Machine-learning estimates, not calculations

ML-estimated r²SCAN+rVV10 predicts that orthorhombic AuSn4(001)/cubic C(111) (remark: this method failed a lab check: work of separation) has a work of separation of 2.77 J/m².

ML-estimated r²SCAN+rVV10 gives ζ-Fe2N-type W2C(101)/monoclinic CuNbO3(110) (remark: this method failed a lab check: work of separation) a work of separation of 2.74 J/m².

ML-estimated r²SCAN+rVV10 gives B2 SmRh(110)/D03-ordered Fe3Al(110) a work of separation of 3.12 J/m².

ML-estimated r²SCAN+rVV10 gives rhombohedral YI3(0001)/trigonal Tm2O2S(0001) a work of separation of 0.27 J/m².

ML-estimated r²SCAN+rVV10 gives R-3m NiCl2(0001) on Fm-3m MgO(100) a work of separation of 0.41 J/m².

ML-estimated r²SCAN+rVV10 gives P63/mcm Hf5Ge3(10-10) on P21/c LaTaO4(100) (remark: this method failed a lab check: work of separation) a work of separation of 2.03 J/m².

ML-estimated r²SCAN+rVV10 predicts that cubic Mo3Ga(100)/rhombohedral NiCl2(0001) (remark: this method failed a lab check: work of separation) has a work of separation of 0.66 J/m².

ML-estimated r²SCAN+rVV10 predicts that a Be(0001)/YPO4(100) (zircon type) stack (remark: this method failed a lab check: a work of adhesion's change between two substrates) has a work of separation of 0.74 J/m².

ML-estimated r²SCAN+rVV10 predicts that MgCu2-type ScNi2(110)/hexagonal Tc(0001) has a work of separation of 4.49 J/m².

ML-estimated r²SCAN+rVV10 gives hcp Er(10-11)/cubic LaZn(110) a work of separation of 2.05 J/m².

ML-estimated r²SCAN+rVV10 gives orthorhombic ZnAs(010)/trigonal BaMg2Bi2(10-11) a work of separation of 0.82 J/m².

ML-estimated r²SCAN+rVV10 gives a Pd(111)/Ti-terminated CaTiO3(010) (orthorhombic perovskite type) stack (remark: this method failed a lab check: a work of adhesion's change between two substrates) a work of separation of 1.33 J/m².

ML-estimated r²SCAN+rVV10 gives Fm-3m Au(110) on F-43m HfPdSn(100) (remark: this method failed a lab check: work of separation) a work of separation of 2.77 J/m².

ML-estimated r²SCAN+rVV10 predicts that B32 LiGa(111)/CsCl-type TbMg(100) has a work of separation of 1.77 J/m².

ML-estimated r²SCAN+rVV10 predicts that Pm-3m CoGa(110) on P213 PdGa(110) has a work of separation of 2.92 J/m².

ML-estimated r²SCAN+rVV10 gives trigonal Te(10-10)/trigonal CaMg2Bi2(10-11) a work of separation of 0.38 J/m².

ML-estimated r²SCAN+rVV10 predicts that face-centered cubic Pt(100)/rhombohedral KErS2(10-14) (remark: this method failed a lab check: work of separation) has a work of separation of 1.74 J/m².

ML-estimated r²SCAN+rVV10 predicts that Im-3m Mo(100) on P63/mmc Cd(10-10) has a work of separation of 2.92 J/m².

ML-estimated r²SCAN+rVV10 predicts that Fm-3m Na2Se(111) on Fm-3m Li3Sb(111) has a work of separation of 0.68 J/m².

ML-estimated r²SCAN+rVV10 gives tetragonal Zr2Si(001)/cubic NbC(100) a work of separation of 3.18 J/m².

ML-estimated r²SCAN+rVV10 gives P6/mmm SrPd5(10-10) on I41/amd Mo2N(100) a work of separation of 3.37 J/m².

ML-estimated r²SCAN+rVV10 predicts that tetragonal Ti5Si4(100)/orthorhombic Pb3O4(110) (remark: this method failed a lab check: work of separation) has a work of separation of 2.78 J/m².

ML-estimated r²SCAN+rVV10 gives Fm-3m Rh(110) on Cmce Ga(111) a work of separation of 4.48 J/m².

ML-estimated r²SCAN+rVV10 gives rhombohedral Bi4Se3(0001)/rhombohedral RbDyO2(10-14) (remark: this method failed a lab check: work of separation) a work of separation of 0.43 J/m².

ML-estimated r²SCAN+rVV10 predicts that hexagonal MoC(10-10)/pyrite-type PdAs2(111) has a work of separation of 2.5 J/m².

ML-estimated r²SCAN+rVV10 gives a Tl(0001)/TiB(210) (FeB type) stack (remark: this method has passed no lab check, and failed one on pairs that react) a work of separation of 1.68 J/m².

ML-estimated r²SCAN+rVV10 gives body-centered cubic Li(100)/orthorhombic PtSi(100) a work of separation of 2.52 J/m².

ML-estimated r²SCAN+rVV10 gives CrB-type NiB(010)/hexagonal Re(10-11) a work of separation of 4.57 J/m².

ML-estimated r²SCAN+rVV10 gives orthorhombic RuB2(100)/α-GaF3(01-12) (remark: this method failed a lab check: work of separation) a work of separation of 1.03 J/m².

ML-estimated r²SCAN+rVV10 predicts that cubic Sr3SnO(100)/orthorhombic NiGe(011) has a work of separation of 1.82 J/m².

ML-estimated r²SCAN+rVV10 predicts that orthorhombic Y3Ge4(001)/cubic KBr(110) (remark: this method failed a lab check: work of separation) has a work of separation of 0.55 J/m².

ML-estimated r²SCAN+rVV10 gives cubic Ca(111)/face-centered cubic Ac(111) a work of separation of 1.22 J/m².